Machine-learning estimates, not calculations

Fe on B's site next to P on N's site in BN [F-43m] was studied in ML-predicted HSE06, where its binding energy evaluated at mid-gap equals 0.09 eV. Within ML-estimated HSE06, the first-neighbour pair formed by Cl substituting for N and substitutional As on the N site in wurtzite AlN is found to have a complex binding energy for total charge +4 of -1.32 eV. The first-neighbour pair formed by Ge substituting for Ga and the Y_Ga substitutional defect in α-GaN was studied in ML-estimated HSE06, where its binding energy (attraction positive) for Ge_Ga(+1) + Y_Ga(0) → Ge_Ga–Y_Ga(+1) equals 0.06 eV. Within ML-estimated HSE06, Be in place of one Ge atom paired with Mg on the Ge site in diamond-cubic Ge is found to have a binding energy of the complex formed via Be_Ge(-2) + Mg_Ge(-2) + 3 h⁺ → Be_Ge–Mg_Ge(-1) of -0.22 eV. The first-neighbour pair formed by P at a site normally held by La and Si occupying one La site in hexagonal La2O3 was studied in ML-estimated HSE06, where its energy released by the reaction P_La(-2) + Si_La(-1) → P_La–Si_La(-3) equals 1.01 eV. A Si_Zn substitution paired with a H interstitial in zinc-blende ZnS was studied in ML-predicted HSE06, where its complex binding energy for total charge +1 equals 1.83 eV. Within ML-estimated HSE06, the nearest-neighbour pair of Ga occupying one As site and interstitial Co in zinc-blende GaAs [F-43m] is found to have a binding energy (positive if they attract) (Fermi level at the valence band's top) of 0.39 eV. Within ML-estimated HSE06, the nearest-neighbour pair of Sn on the Ga sublattice and N on the O sublattice in β-Ga2O3 [C2/m] is found to have a fixed-charge binding energy for N_O(+4) + Sn_Ga(+1) → N_O–Sn_Ga(+5) of -2.04 eV. Within ML-HSE06, C on Hf's site next to K on Hf's site in monoclinic HfO2 is found to have an association energy for C_Hf(0) + K_Hf(-1) → C_Hf–K_Hf(-1) of 2.26 eV. C on O's site next to Cl on O's site in Cu2O [Pn-3m] was studied in ML-HSE06, where its fixed-charge binding energy (q = 0) equals 0.66 eV. Within ML-HSE06, titanium replacing a magnesium atom next to a Cr_i interstitial in rock-salt MgO is found to have a binding energy (positive if they attract) (Ti_Mg(0) + Cr_i(0) + e⁻ → Ti_Mg–Cr_i(-1)) of 0.97 eV. Within ML-HSE06, a F_Si substitution next to a phosphorus atom occupying a silicon site in SiGe, ordered as zinc blende (the real alloy is random) is found to have a binding energy (positive if they attract) (F_Si(+1) + P_Si(+1) → F_Si–P_Si(+2)) of 0.24 eV. Within ML-estimated HSE06, a nearest-neighbor pair of P replacing an O atom and Hf substituting for Zr in monoclinic ZrO2 [P21/c] is found to have a binding energy with pair and constituents neutral of 0 eV. Mg on Y's site next to a vacancy of Y in cubic Y2O3 [Ia-3] was studied in estimated HSE06, where its binding energy of the pair in charge state -4 equals -0.6 eV. Indium at a molybdenum site next to a potassium atom at an interstitial site in 2H-MoS2 [P63/mmc] was studied in estimated HSE06, where its stabilization energy of the pair in In_Mo(-2) + K_i(+1) → In_Mo–K_i(-1) equals 0.82 eV. Within estimated HSE06, a complex of lanthanum in place of one gallium atom and the gallium vacancy in CuAu-I ordered InGaAs2 [P-4m2] (an ordered alloy) is found to have a binding energy at E_F = mid-gap of 0.53 eV. Within ML-predicted HSE06, Te at a site normally held by C adjacent to the Ga_Si substitutional defect in 4H-SiC is found to have an energy gain upon Ga_Si(-1) + Te_C(0) → Ga_Si–Te_C(-1) of 0.39 eV. A complex of a Li interstitial and an O atom at an interstitial site in alpha-Al2O3 was studied in ML-HSE06, where its association energy for Li_i(+1) + O_i(+1) → Li_i–O_i(+2) equals -0.16 eV. Ru on Si's site next to Zn on Si's site in diamond cubic Si was studied in surrogate HSE06, where its binding energy (positive if they attract) (Ru_Si(+2) + Zn_Si(-1) → Ru_Si–Zn_Si(+1)) equals 1.81 eV. Within estimated HSE06, Cl on Se's site next to Zr on W's site in 2H-WSe2 [P63/mmc] is found to have a binding energy (positive if they attract) (between neutral defects) of 2.14 eV. Within estimated HSE06, a Lu-on-B substitution neighboring the vanadium interstitial in cubic boron monoarsenide [F-43m, No. 216] is found to have a binding energy of the complex (neutral pair from neutral constituents, isolated defects minus complex) of 0.41 eV. Within estimated HSE06, the 1NN complex of substitutional N on the C site with the Si_C substitutional defect in C [Fd-3m] is found to have an equilibrium binding energy at the valence band's top of 1.14 eV. Within ML-estimated HSE06, the Li_i defect next to P on the O sublattice in wurtzite ZnO is found to have an energy lowering upon pairing, P_O(0) + Li_i(+1) → P_O–Li_i(+1) of 0.29 eV. A Sc_Si substitution paired with an extra, interstitial Fe atom in zircon-type ZrSiO4 was studied in surrogate HSE06, where its binding energy associated with Sc_Si(-1) + Fe_i(+1) → Sc_Si–Fe_i(0) equals 0.72 eV.